Values estimated by a neural network for possibly hypothetical materials (not calculations).

According to ML-r2SCAN, La$_{5}$ZnGa$_{2}$ (I4/mcm) has a −Re(ε)/Im(ε) at a wavelength of 633 nm of 0.41. At the ML-r²SCAN+rVV10 level, SrLaSb (I41md) shows a −Re(ε)/Im(ε) at a wavelength of 633 nm of 0.02. At the ML-r2SCAN level, Ca$_{2}$Ir$_{3}$AgAl$_{4}$ (P$\bar{4}$m2) shows a −Re(ε)/Im(ε) at a wavelength of 633 nm of 0.46. At the ML-r2SCAN level, Y$_{3}$Ca$_{3}$PdCuTi (P$\bar{6}$) shows a −Re(ε)/Im(ε) at a wavelength of 633 nm of 0.46. According to ML-r2SCAN, Au$_{2}$Ni$_{5}$Si$_{4}$ (C2/m) has a −Re(ε)/Im(ε) at a wavelength of 633 nm of 0.11. At the ML-r2SCAN level, BaPdHf$_{4}$ (Cmcm) shows a −Re(ε)/Im(ε) at a wavelength of 633 nm of 0.09. At the ML-r2SCAN level, Rh3OIn2 (P4/mmm) shows a −Re(ε)/Im(ε) at a wavelength of 633 nm of 0.08. At the ML-r2SCAN level, Zr$_{2}$Cu$_{4}$Zn$_{3}$ (C2/m) shows a −Re(ε)/Im(ε) at a wavelength of 633 nm of 0.14. According to ML-r2SCAN, CaAu$_{4}$Sb (F$\bar{4}$3m) has a −Re(ε)/Im(ε) at a wavelength of 633 nm of 0.04. At the ML-r²SCAN+rVV10 level, Zn2N (P4/mmm) shows a −Re(ε)/Im(ε) at a wavelength of 633 nm of 0.02. According to ML-r2SCAN, Sr$_{3}$Ag$_{2}$Ge$_{4}$ (C2/m) has a −Re(ε)/Im(ε) at a wavelength of 633 nm of 0.01. According to ML-r2SCAN, La$_{2}$CoGa$_{2}$ (P$\bar{1}$) has a −Re(ε)/Im(ε) at a wavelength of 633 nm of 0.01. According to ML-r2SCAN, Ti9GaAl2 (P4/mmm) has a −Re(ε)/Im(ε) at a wavelength of 633 nm of 0.10. At the ML-r2SCAN level, Li2AuAl (F-43m) shows a −Re(ε)/Im(ε) at a wavelength of 633 nm of 4.84. At the ML-r2SCAN level, Sr$_{2}$MgMn$_{3}$In$_{6}$Ge$_{3}$ (P$\bar{3}$m1) shows a −Re(ε)/Im(ε) at a wavelength of 633 nm of 0.11. According to ML-r2SCAN, Sc6YZn5 (Cmmm) has a −Re(ε)/Im(ε) at a wavelength of 633 nm of 0.05. According to ML-r2SCAN, Sc6RhCu2 (Immm) has a −Re(ε)/Im(ε) at a wavelength of 633 nm of 0.15. At the ML-r2SCAN level, Ca$_{2}$Mg$_{4}$NiPd (Amm2) shows a −Re(ε)/Im(ε) at a wavelength of 633 nm of 0.89. According to ML-r2SCAN, PtPdAu (Pnma) has a −Re(ε)/Im(ε) at a wavelength of 633 nm of 0.76. According to ML-r2SCAN, Nb$_{6}$W$_{5}$Zn (Immm) has a −Re(ε)/Im(ε) at a wavelength of 633 nm of 0.20. According to ML-r2SCAN, InCu50As7Au14 (C2/m) has a −Re(ε)/Im(ε) at a wavelength of 633 nm of 0.65. According to ML-r2SCAN, Mg$_{2}$Cu$_{3}$Al (P6$_{3}$/mmc) has a −Re(ε)/Im(ε) at a wavelength of 633 nm of 0.58. According to ML-r2SCAN, Ba$_{6}$In$_{5}$ (Immm) has a −Re(ε)/Im(ε) at a wavelength of 633 nm of 0.32. According to ML-r2SCAN, CaAs$_{3}$Mg$_{4}$ (Pmmm) has a −Re(ε)/Im(ε) at a wavelength of 633 nm of 0.02. At the ML-r2SCAN level, Pd6Au2Si (Amm2) shows a −Re(ε)/Im(ε) at a wavelength of 633 nm of 0.45. At the ML-r2SCAN level, Ag$_{8}$SiGa$_{2}$ (C2/m) shows a −Re(ε)/Im(ε) at a wavelength of 633 nm of 0.97. According to ML-r2SCAN, Fe$_{8}$Zr$_{2}$Si (C2/m) has a −Re(ε)/Im(ε) at a wavelength of 633 nm of 0.10. According to ML-r2SCAN, NiInGe (C2/m) has a −Re(ε)/Im(ε) at a wavelength of 633 nm of 0.15. According to ML-r2SCAN, La2Pt3Ge (Fmmm) has a −Re(ε)/Im(ε) at a wavelength of 633 nm of 0.18. At the ML-r2SCAN level, Zr3Ni (Cmcm) shows a −Re(ε)/Im(ε) at a wavelength of 633 nm of 0.13. At the ML-r2SCAN level, Sr$_{2}$RuZn$_{2}$ (C2/m) shows a −Re(ε)/Im(ε) at a wavelength of 633 nm of 0.18. According to ML-r2SCAN, WAl$_{2}$V$_{4}$ (Pmmm) has a −Re(ε)/Im(ε) at a wavelength of 633 nm of 0.00.